Values estimated by a neural network for known or invented materials (not first-principles results)

[ML-r²SCAN+rVV10 with HSE06 band edges] Cu2ZnGeSe4(101) [I-42m]/Bi2Se3O10(100) [C2/c] heterojunction: valence band offset (film relative to the substrate) = 3.29 eV
[ML-r²SCAN+rVV10 with HSE06 band edges] ZrSe3(001) [P2_1/m]/InAs(110) [F-43m] heterojunction, coincidence cell 3: valence band offset (film relative to the substrate) = -0.49 eV
[ML-r²SCAN+rVV10 with HSE06 band edges] HfO2(100) [Pca2_1]/CuInSe2(110) [I-42d] heterojunction: valence band offset (film relative to the substrate) = -3.24 eV
[ML-r²SCAN+rVV10 with HSE06 band edges] CaAl4O7(110) [C2/c]/TiS3(001) [P2_1/m] heterojunction: valence band offset (film relative to the substrate) = -0.86 eV
[ML-r²SCAN+rVV10 with HSE06 band edges] NaBr(110) [Fm-3m]/SmSI(0001) [R-3m] heterojunction (remark: 4f levels left out): valence band offset (film relative to the substrate) = -0.24 eV
[ML-r²SCAN+rVV10 with HSE06 band edges] NaCl(100) [Fm-3m]/Ba3Mo2O9(11-23) [R-3c] heterojunction: valence band offset (film relative to the substrate) = -0.34 eV
[ML-r²SCAN+rVV10 with HSE06 band edges] Ar(100) [Fm-3m]/LaBr3(10-11) [P6_3/m] heterojunction: valence band offset (film relative to the substrate) = -3.38 eV
[ML-r²SCAN+rVV10 with HSE06 band edges] InGaP2(112) [P-4m2] [zincblende (110)]/Si(110) [Fd-3m] heterojunction: valence band offset (film relative to the substrate) = -0.23 eV